# Estimates from a network trained on simulations (not calculations)

[ML-r2SCAN+D3] a-Sb47S53 (at.%) (remark: a learned potential made the glass): E_form = -0.17 eV atom⁻¹
[ML-r2SCAN+D3] a-Ga9Si11Te80 (at.%) (remark: a learned potential made the glass): E_form = 0.00 eV atom⁻¹
[ML-r2SCAN+D3] amorphous Si8Ge7As4S81 (remark: a learned potential made the glass): E_form = -0.18 eV atom⁻¹
[ML-r2SCAN meta-GGA] amorphous S48Y39Mg8Al5 oxide (remark: a learned potential made the glass): E_form = -2.92 eV atom⁻¹
[ML-r2SCAN meta-GGA] a-Mg0.95Al0.05O0.94N0.06 (remark: a learned potential made the glass): E_form = -2.56 eV atom⁻¹
[ML-r2SCAN meta-GGA] a-Si0.76Al0.19Sc0.05O1.56N0.21 (remark: a learned potential made the glass): E_form = -2.71 eV atom⁻¹
[ML-r2SCAN+D3] a-Si7As13Te45Se35 (at.%) (remark: a learned potential made the glass): E_form = -0.01 eV atom⁻¹
[ML-r2SCAN+D3] a-Sc14Si57As18Se11 (at.%) (remark: a learned potential made the glass): E_form = -0.60 eV atom⁻¹
[ML-r2SCAN+D3] a-Ge31Sb26S43 (at.%) (remark: a learned potential made the glass): E_form = -0.11 eV atom⁻¹
[ML-r2SCAN meta-GGA] a-Al2O3–Ta2O5–SiO2 (51.7 mol% Al2O3, 20.7 mol% Ta2O5, 27.6 mol% SiO2) (remark: a learned potential made the glass): E_form = -3.04 eV atom⁻¹
[ML-r2SCAN meta-GGA] a-SrO–SiO2–Al2O3 (47.6 mol% SrO, 44.3 mol% SiO2, 8.1 mol% Al2O3) (remark: a learned potential made the glass): E_form = -3.17 eV atom⁻¹
[ML-r2SCAN+D3] a-As45Sb25Te22Se8 (at.%) (remark: a learned potential made the glass): E_form = 0.06 eV atom⁻¹
[ML-r2SCAN+D3] a-Ga18Si14Te50Se6S12 (at.%) (remark: a learned potential made the glass): E_form = -0.22 eV atom⁻¹
[ML-r2SCAN+D3] amorphous As26Ge21Si9Te44 (remark: a learned potential made the glass): E_form = 0.07 eV atom⁻¹
[ML-r2SCAN meta-GGA] a-Si0.48Ta0.41Sc0.11O1.31N0.56 (remark: a learned potential made the glass): E_form = -2.35 eV atom⁻¹
[ML-r2SCAN meta-GGA] a-SiO2–Ta2O5–TiO2 (59 mol% SiO2, 15.6 mol% Ta2O5, 25.4 mol% TiO2) (remark: a learned potential made the glass): E_form = -2.93 eV atom⁻¹